Machine-learning estimates, not calculations

{"formula": "MgO", "sg": "Fm-3m", "case": "Ba on Mg's site next to interstitial N", "xc": "surrogate HSE06", "binding energy of the neutral pair [eV]": 0.21}
{"formula": "diamond cubic Si", "sg": "Fd-3m", "case": "F_i interstitial next to an extra, interstitial Fe atom", "xc": "ML-estimated HSE06", "binding energy (attraction positive) for F_i(+1) + Fe_i(0) → F_i–Fe_i(+1) [eV]": 0.45}
{"formula": "C-type Y2O3", "case": "substitutional Sn on the Y site as a nearest neighbour of one O atom in an interstitial position", "xc": "estimated HSE06", "binding energy associated with Sn_Y(+1) + O_i(-2) → Sn_Y–O_i(-1) [eV]": 0.56}
{"formula": "alpha-Ge", "case": "Te substituting for Ge paired with the Si-on-Ge substitution at nearest-neighbour distance", "xc": "ML-HSE06", "binding energy (positive if they attract) (Si_Ge(0) + Te_Ge(+2) → Si_Ge–Te_Ge(+2)) [eV]": -0.08}
{"formula": "4H-SiC", "case": "S at a site normally held by Si with a single Cu interstitial as its nearest neighbour", "xc": "surrogate HSE06", "binding energy (positive if they attract) (between neutral defects) [eV]": 1.48}
{"formula": "Hf0.5Zr0.5O2 in hafnia's polar orthorhombic form, with Hf and Zr in alternate (001) planes", "case": "Sr occupying one Hf site next to the Zr monovacancy", "xc": "ML-estimated HSE06", "E_B (neutral) [eV]": 1.81}
{"formula": "GaSb", "sg": "F-43m", "case": "+3 state of vacancy-assisted Lu on Ga sites (with V_Ga), zinc-blende", "xc": "ML-HSE06", "kinetic barrier to long-range diffusion [eV]": 1.9}
{"formula": "alpha-Al2O3", "sg": "R-3c", "case": "Ge on Al's site next to interstitial Co", "xc": "estimated HSE06", "pair binding energy (Ge_Al(-3) + Co_i(-1) → Ge_Al–Co_i(-4)) [eV]": 1.05}
{"formula": "ZrO2", "sg": "P42/nmc", "case": "Cl_O + V_O complex in the -1 charge state, tetragonal", "xc": "surrogate r2SCAN", "energy barrier for diffusion (excluding formation) [eV]": 2.77}
{"formula": "baddeleyite-type HfO2", "case": "substitutional Si on the Hf sublattice next to a Hf atom at an interstitial site", "xc": "ML-predicted HSE06", "binding energy for E_F pinned at the host's own trapped hole's level [eV]": 1.29}
{"formula": "cubic Sc2O3", "sg": "Ia-3", "case": "Sn_Sc-V_O pair", "xc": "estimated HSE06", "binding energy (positive if they attract) (Sn_Sc(-1) + v_O(0) → Sn_Sc–v_O(-1)) [eV]": 0.95}
{"formula": "hafnon (HfSiO4)", "case": "O vacancy directly beside one K atom in an interstitial position", "xc": "ML-estimated HSE06", "remark": "shallow levels aren't counted", "ε(+3/+1) − E_V [eV]": 2.84}
{"formula": "A-type La2O3", "case": "Y_La-Co_i complex", "xc": "estimated HSE06", "remark": "shallow levels aren't counted", "+3/+2 charge-state transition energy above the VBM [eV]": 1.52}
{"formula": "BN", "sg": "P63/mmc", "case": "migration of interstitial I, hexagonal, charge +1", "xc": "surrogate r2SCAN", "migration barrier [eV]": 0.21}
{"formula": "wurtzite GaN", "case": "N_i defect next to the P_Ga substitutional defect", "xc": "ML-estimated HSE06", "binding energy for all-neutral constituents [eV]": 2.84}
{"formula": "low quartz (SiO2)", "case": "nearest-neighbor pair of an O interstitial and an extra, interstitial C atom", "xc": "ML-HSE06", "binding energy when E_F lies at the conduction band's bottom [eV]": -1.66}